According to ML-r²SCAN with HSE06 band edges, the VB$_{2}$–Si(111) interface (remark: this method failed a lab check) has a φ$_{Bn}$ of 0.56 eV.